Surrogate-model predictions

formula; method; work of separation per unit area [J m⁻²]
LiOH (001)/OsAl2 (001) interface; surrogate r2SCAN+rVV10; 0.6
VB (001)/NiB (110) interface; surrogate r2SCAN+rVV10; 6.2